Estimates from a network trained on simulations for known or invented materials

[ML-r²SCAN] Ca2Fe2Si2N [C2/m], neutral N vacancy (V_N), under nitrogen-rich conditions: defect formation energy = 2.9 eV
[ML-HSE06] Cu3SbTe3As4Se7 [P-1]: electronic permittivity = 13
[ML-r²SCAN] La2MoO6 [P-3] (remark: without LO-TO splitting): top optical phonon = 812 cm-1
[ML-r²SCAN] GdZr3Si2 [I4/mcm]: phonon-limited resistivity at 300 K = 69 μΩ cm
[an ML model of a learned potential] melt-quenched amorphous Al19.9Y14Si5.1O61: density = 3.8 g/cm³
[ML-r2SCAN+rVV10] La6Mn3SiSe2 [C2/m]: bulk modulus = 50 GPa
[ML-r2SCAN+rVV10] K2LaAcS4 [P2/m]: bulk modulus = 41 GPa
[ML-r²SCAN] (01-18)-oriented CaRh4O8 surface [R-3m]: surface energy = 1.0 J/m2
[ML-HSE06 + SOC] In0.125Ga0.875Sb/In0.25Al0.75As0.375Sb0.625 heterojunction on a (001) Al0.875Ga0.125Sb substrate (remark: this method failed a lab check): hole barrier from the first layer into the second = 0.5 eV
[ML-r2SCAN+rVV10] amorphous Al90Hf10 oxynitride with 50% N (remark: a learned potential made the glass): Young's modulus = 193 GPa
[ML-r2SCAN+rVV10] LaCu2AgGeSe5 [C2/c]: mean electron mass = 0.3 m_e
[ML-r2SCAN+rVV10] Ca10Bi3Sb3 [P-62m]: estimated band gap = 0.0 eV
[ML-r²SCAN] Ca2Si3PtP4 [P-4m2]: plasma frequency = 4.3 eV
[ML-r2SCAN+rVV10] MnAl2Te4 [I4/m], temperature: 300: mean lattice thermal conductivity with one isotope of each element at 300 K by the Boltzmann equation in r2SCAN = 4 W/(m K)
[ML-r²SCAN] (130)-oriented CaLa3VO8 surface [Cmcm], from the bulk band edges: ionization energy = 5.4 eV
[ML-r2SCAN+rVV10] Hf-terminated SrHfO3(010)–Cu(111) interface (remark: this method failed a lab check): work of separation = 1.2 J/m²